compound  space group  system  functional  result
MgZn2GeW4N8  P-1, #2  -  ML-r2SCAN  mh* 0.60 m_e
Sr6TeS5  C2/m  -  ML-r2SCAN+rVV10  mh* 0.86 m_e
Cs2CaSn2S4  C2/m  -  ML-r2SCAN+rVV10  mh* 0.81 m_e
LaSnO3Br  C2/m, #12  -  ML-r2SCAN  mh* 3.4 m_e
FrBH4  F-43m, #216  -  ML-r2SCAN  mh* 3.6 m_e
KBeRhS3  Cmcm, #63  -  ML-r2SCAN  mh* 1.37 m_e
Dy2(BO3)F3  P2_1/c, #14  -  ML-r2SCAN  mh* 4.5 m_e
Ca4Zr3TiO12  I4mm, #107  -  ML-r2SCAN+rVV10  mh* 1.97 m_e
BaMg3In3N5  P3m1, #156  -  ML-r2SCAN  mh* 1.18 m_e
Rb4AgPO4  P21/c  carriers: holes  ML-HSE06 with spin-orbit coupling where it matters, averaged at 300 K, over all directions  average effective mass of holes with the HSE06 hybrid functional 1.57 m_e
Ga2AlSb3  I-4m2, #119  -  ML-HSE06 with spin-orbit coupling where it matters, averaged at 300 K, over all directions  average effective mass of holes with the HSE06 hybrid functional 0.301 m_e
SrZn2MoN4  Pmn2_1, #31  -  ML-r2SCAN  mh* 1.55 m_e
Sr2SbF  I-42d, #122  -  ML-r2SCAN  mh* 0.71 m_e
BaCuFeO3  P2/c, #13  -  ML-r2SCAN+U  mh* 6.1 m_e
Er18Nb2Sn3Br8Cl32  P-1, #2  -  ML-r2SCAN+rVV10  mh* 4.4 m_e
BaCdBr4  I4_1/a, #88  -  ML-r2SCAN+rVV10  mh* 3.5 m_e